Calculated results with some random noise added

crystal  space group  case  functional  remark  result
HfZrO4  Pc  N on O's site next to N on O's site, an ordered alloy  approximate HSE06  -  double donor level (+2/+1) above E_v 2 eV
bixbyite In2O3  Ia-3, #206  interstitial ruthenium diffusion, doubly positive  approximate HSE06  At the highest saddle the closed shell isn't the lowest electronic state; If the spin changes on the way, to 2 unpaired electrons, the barrier in r2SCAN could be as low as 2.16 eV  migration barrier for 3D diffusion 3.25 eV
θ-Al2O3  C2/m, #12  interstitial molybdenum diffusion, doubly positive, unpaired electrons: 2  approximate r2SCAN  -  migration barrier height along [0 1 0] 1.01 eV
GaN  -  scandium–lithium defect pair (Sc_Ga–Li_Ga)  approximate HSE06  -  double acceptor level (-1/-2) above E_v 1.3 eV